Estimated by a model fitted to DFT

{"compound": "rutile (TiO2)", "system": "substitutional Y impurity at the Ti site paired with a substitutional B impurity at the Ti site (Y(Ti)–B(Ti))", "method": "ML-estimated HSE06", "binding energy E_b (Fermi level at the host's own trapped hole's level, energy cost of separating the pair) [eV]": 0.81}
{"compound": "GaAs", "system": "substitutional Re impurity at the Ga site paired with a substitutional Li impurity at the Ga site (Re(Ga)–Li(Ga))", "method": "ML-predicted HSE06", "binding energy E_b (Fermi level at the valence band maximum, energy cost of separating the pair) [eV]": 0.8}
{"compound": "HfO2", "space_group": "Pca21, orthorhombic", "system": "substitutional Si impurity at the O site paired with a substitutional Fe impurity at the Hf site (Si(O)–Fe(Hf))", "method": "estimated HSE06", "binding energy E_b (Fermi level in the middle of the gap, energy cost of separating the pair) [eV]": 2.27}
{"compound": "alpha-quartz SiO2", "space_group": "P3221", "system": "B on Si's site next to interstitial O", "method": "estimated HSE06", "binding energy E_b ((B(Si)-O(i))^1- from B(Si)^1- + O(i)^0, energy cost of separating the pair) [eV]": 0.64}
{"compound": "Ge", "system": "interstitial F atom paired with substitutional Sn (F(i)–Sn(Ge))", "method": "ML-predicted HSE06", "binding energy E_b ((Sn(Ge)-F(i))^1- from Sn(Ge)^0 + F(i)^1-, energy cost of separating the pair) [eV]": -0.01}
{"compound": "hexagonal La2O3", "space_group": "P-3m1", "system": "As on La's site next to interstitial Be", "method": "estimated HSE06", "binding energy E_b (neutral pair from neutral constituents, energy cost of separating the pair) [eV]": 2.09}
{"compound": "3C-SiC", "space_group": "F-43m", "system": "Be on Si's site next to N on C's site", "method": "ML-estimated HSE06", "binding energy E_b ((Be(Si)-N(C))^0 from Be(Si)^1- + N(C)^1+, energy cost of separating the pair) [eV]": 1.17}
{"compound": "α-Al2O3", "space_group": "R-3c, rhombohedral", "system": "substitutional Ti impurity at the Al site paired with a substitutional Be impurity at the Al site (Ti(Al)–Be(Al))", "method": "ML-HSE06", "binding energy E_b ((Be(Al)-Ti(Al))^1+ from Be(Al)^0 + Ti(Al)^1+, energy cost of separating the pair) [eV]": 0.29}
{"compound": "rutile GeO2", "space_group": "P42/mnm, tetragonal", "system": "substitutional Li impurity at the Ge site paired with a substitutional F impurity at the O site (Li(Ge)–F(O))", "method": "surrogate HSE06", "binding energy E_b (neutral pair from neutral constituents, energy cost of separating the pair) [eV]": 4.32}
{"compound": "tetragonal TiSrO3", "space_group": "I4/mcm, tetragonal", "system": "substitutional Na impurity at the Sr site paired with a substitutional Be impurity at the Ti site (Na(Sr)–Be(Ti))", "method": "ML-HSE06", "binding energy E_b ((Be(Ti)-Na(Sr))^0 from Be(Ti)^0 + Na(Sr)^1- + h⁺, energy cost of separating the pair) [eV]": 0.33}
{"compound": "cubic diamond (C)", "system": "interstitial Mn atom paired with substitutional Be (Mn(i)–Be(C))", "method": "estimated HSE06", "binding energy E_b ((Be(C)-Mn(i))^2+ from Be(C)^0 + Mn(i)^2+, energy cost of separating the pair) [eV]": 4.56}
{"compound": "GaN", "system": "interstitial K atom paired with a substitutional B impurity at the Ga site (K(i)–B(Ga))", "method": "ML-predicted HSE06", "binding energy E_b ((B(Ga)-K(i))^1+ from B(Ga)^0 + K(i)^1+, energy cost of separating the pair) [eV]": 0.34}